Output of a DFT surrogate (not simulated directly):

Within ML-r2SCAN, Ca1 Cs2 F6 Hg1 in Fm-3m, #225 is found to have an elastic shear modulus of 23 GPa.
C6 Pb2 Zr7 in P-3m1, #164 was studied in ML-r2SCAN, where its elastic shear modulus equals 96 GPa.
Pr6Si4S17 in P-1 was studied in ML-r2SCAN, where its elastic shear modulus equals 25 GPa.
Bi3 La5 S1 in P6_3/mcm, #193 was studied in ML-r2SCAN, where its elastic shear modulus equals 33 GPa.
Ba4 In7 La6 Zn7 in C2/c, #15 was studied in ML-r2SCAN, where its elastic shear modulus equals 22 GPa.
Within ML-r2SCAN, AcFe2GeN in Cmcm is found to have an elastic shear modulus of 65 GPa.
Within ML-r2SCAN+U, Ba4 O12 Sn3 Ti1 in R-3m, #166 is found to have an elastic shear modulus of 90 GPa.
Mg2 Mo2 O12 Pb1 Sr3 in P4_2/n, #86 was studied in ML-r2SCAN, where its elastic shear modulus equals 79 GPa.